Rough figures, taken from calculations and perturbed at random.

With approximate r2SCAN (Ansatz, on a learned potential's structure, grain ang: 14, mesh ang: 32), the segregation energy per defect for the O-decorated (10-11) grain boundary of Ru (interstitial site no. 2) is about -1.17 eV.
Property: electron barrier from the first layer into the second; system: the interface of In$_{0.0625}$Al$_{0.5625}$Ga$_{0.375}$As with SiGe (Ge fraction 0.90625) on Ge(110) (remark: this method failed a lab check: barrier for electrons); approximate HSE06+SOC value: about -0.07 eV.
If you need the migration barrier (in all three dimensions) for vacancy-mediated Sb diffusion on the As sublattice in ordered zinc-blende InGaAs$_2$ (P-4m2, charge state +1), approximate HSE06 gives about 2.35 eV.
Property: free energy of segregation to grain boundaries; system: Co dissolved in Ni at 400 K; approximate r2SCAN value: about -0.19 eV.
The binding energy (positive if they attract) (between neutral defects) obtained with approximate HSE06 for the In$_{Hf}$–In$_{Hf}$ complex in baddeleyite-type hafnium oxide is 0.96 eV.
